ML-r2SCAN+rVV10 gives Au (111) deposited on BAs (110) (zinc blende structure) (remark: this method failed a lab check) an ideal work of separation of 1.6 J m-2.
ML-PBEsol predicts that Fe5SiB2 [I4/mcm, tetragonal] has a ρ(300 K) of 45 uOhm cm.